Machine-learning estimates, not calculations

compound  theory  remark  ideal work of separation [J m-2]
La$_2$SiO$_5$ (010)/ZrSe$_2$ (0001)  ML-predicted r2SCAN+rVV10  -  0.38
LuRh$_2$ (110)/Dy$_2$O$_3$ (110)  ML-predicted r2SCAN+rVV10  this method failed a lab check: work of separation  1.91